ML-DFT-r2SCAN predicts that Co8 Ga7 Ge5 (P1) has a reflectivity (550 nm) of 47 %.
ML-DFT-r2SCAN gives Ca2 Cu1 Sb7 (P-4m2) a reflectivity (550 nm) of 58 %.
ML-DFT-r2SCAN gives Sr2Pd4AsSb3 (P-4m2) a reflectivity (550 nm) of 50 %.
ML-r²SCAN+rVV10 predicts that BaSnBi3 (Pmn21) has a reflectivity (550 nm) of 56 %.
ML-DFT-r2SCAN gives Al1 Ni8 Ta1 Zn4 Zr3 (Immm) a reflectivity (550 nm) of 52 %.
ML-DFT-r2SCAN predicts that Al1 Co2 Rh2 Ru2 Ti1 (Pm) has a reflectivity (550 nm) of 61 %.
ML-DFT-r2SCAN predicts that Nb3Mn2Si3 (Cmcm) has a reflectivity (550 nm) of 51 %.
ML-DFT-r2SCAN gives Cu1 La3 Rh1 (Cmcm) a reflectivity (550 nm) of 53 %.
ML-DFT-r2SCAN gives Ba1 Ir3 Mg2 Nb1 (Cmcm) a reflectivity (550 nm) of 51 %.
ML-DFT-r2SCAN predicts that Hf3 N4 Ta1 (Cmmm) has a reflectivity (550 nm) of 90 %.
ML-DFT-r2SCAN gives Ba4LaTl5Ga (P-6m2) a reflectivity (550 nm) of 55 %.
ML-DFT-r2SCAN predicts that C1 Sc2 Si1 Y1 (P4/mmm) has a reflectivity (550 nm) of 44 %.
ML-DFT-r2SCAN gives Ir1 Pd6 Ta2 (C2/m) a reflectivity (550 nm) of 56 %.
ML-DFT-r2SCAN predicts that Ag1 Cu4 La5 (P4/mmm) has a reflectivity (550 nm) of 53 %.
ML-r²SCAN+rVV10 gives Bi1 In1 Te3 (Cmcm) a reflectivity (550 nm) of 53 %.
ML-DFT-r2SCAN gives Ir1 Se1 (R3m) a reflectivity (550 nm) of 48 %.